{"formula": "Ba", "sg": "P63/mmc", "case": "dilute Pt impurity", "xc": "ML-r²SCAN", "heat of solution from its element [eV]": -1.11}
{"formula": "Hf", "sg": "P63/mmc", "case": "dilute Mg solute", "xc": "ML-r²SCAN", "heat of solution from its element [eV]": 0.38}
{"formula": "Ti", "sg": "P63/mmc", "case": "dilute In impurity", "xc": "ML-r²SCAN", "heat of solution from its element [eV]": -0.63}
{"formula": "fcc Au", "case": "dilute V impurity", "xc": "ML-r²SCAN", "heat of solution from its element [eV]": -0.27}